Estimates from a network trained on simulations for known or invented materials (not simulated directly)

| Compound | Symmetry | Theory | Estimated band gap [eV] |
|---|---|---|---|
| Ca2PbTeO6 | P-1 | ML-HSE06 hybrid DFT | 3.60 |